Machine-learning estimates, not calculations

compound; functional; remark; interfacial work of separation [J m-2]
hexagonal Pt2Ge (10-10)/tetragonal LuPO4 (100) interface; surrogate r2SCAN+rVV10; this method failed a lab check: work of separation; 0.6
Be (0001)–BiOCl (001) interface; surrogate r2SCAN+rVV10; this method failed a lab check: a work of adhesion's change between two substrates; 0.21
I4/mmm TiAl3(101) on P4/mmm MnPt(101); surrogate r2SCAN+rVV10; -; 3.52
Ni (001)–Re-terminated ReB2 (0001) interface; surrogate r2SCAN+rVV10; this method has passed no lab check, and failed one on pairs that react; 5.6
face-centered cubic Pb (111)/cubic KCl (110) interface; surrogate r2SCAN+rVV10; this method failed a lab check: work of separation; 0.27
tetragonal Hf3Te2 (001)/rock-salt NiO (100) interface; surrogate r2SCAN+rVV10; this method failed a lab check: work of separation; 0.69
tetragonal FePt (101)/C-type Lu2Si2O7 (110) interface; surrogate r2SCAN+rVV10; this method failed a lab check: work of separation; 1.01
Fm-3m LaSb(100) on P42/mnm FeF2(110); surrogate r2SCAN+rVV10; this method failed a lab check: work of separation; 1.14
orthorhombic ScSi (010)/orthorhombic FeAl6 (001) interface; surrogate r2SCAN+rVV10; -; 2.13
orthorhombic BaCl2 (001)/tetragonal Ga2Te5 (100) interface; surrogate r2SCAN+rVV10; -; 0.24
monoclinic Ta2Se3 (10-1)/B2 TbZn (110) interface; surrogate r2SCAN+rVV10; -; 1.77
orthorhombic CaSnO3 (010)/cubic MgSe (100) interface; surrogate r2SCAN+rVV10; -; 1.62